Machine-learning estimates, not calculations

According to ML-predicted r2SCAN+rVV10, orthorhombic Bi<sub>2</sub>TeO<sub>5</sub> (100) on B1 KF (100) has an ideal work of separation (W<sub>sep</sub>) of 0.44 J m-2.

According to ML-predicted r2SCAN+rVV10, tetragonal TaRu (101) on trigonal PtS<sub>2</sub> (0001) (remark: this method failed a lab check: work of separation) has an ideal work of separation (W<sub>sep</sub>) of 2.25 J m-2.

According to ML-predicted r2SCAN+rVV10, Cd (0001) bonded to baddeleyite-structured HfO<sub>2</sub> (−111) (remark: this method failed a lab check: a work of adhesion's change between two substrates) has a separation work of 0.61 J m-2.

According to ML-predicted r2SCAN+rVV10, hexagonal YCu<sub>5</sub> (10-10) on trigonal NiTe<sub>2</sub> (0001) has an ideal work of separation (W<sub>sep</sub>) of 2.05 J m-2.

At the ML-predicted r2SCAN+rVV10 level, Fm-3m Ni(111) on R-3m RbHoS2(10-11) (remark: this method failed a lab check: work of separation) shows an ideal work of separation (W<sub>sep</sub>) of 1.06 J m-2.

According to ML-predicted r2SCAN+rVV10, 413 MAX phase AlTi<sub>4</sub>N<sub>3</sub> (0001) on antifluorite Rh<sub>2</sub>P (100) has an ideal work of separation (W<sub>sep</sub>) of 6.09 J m-2.

According to ML-predicted r2SCAN+rVV10, tetragonal CuAu (110) on face-centered cubic Pb (100) has an ideal work of separation (W<sub>sep</sub>) of 1.7 J m-2.

At the ML-predicted r2SCAN+rVV10 level, CsCl-type VTc (110) on chalcopyrite CuAlTe<sub>2</sub> (110) (remark: this method failed a lab check: work of separation) shows an ideal work of separation (W<sub>sep</sub>) of 2.25 J m-2.